Machine-learning estimates, not calculations

At the surrogate HSE06 level, Se on O's site next to Si on Hf's site in baddeleyite-type HfO2 shows a fixed-charge binding energy for Se_O(+6) + Si_Hf(0) → Se_O–Si_Hf(+6) of 2.85 eV.
At the ML-estimated HSE06 level, C on Al's site next to Ca on Al's site in wurtzite AlN shows a binding energy evaluated at mid-gap of 1.19 eV.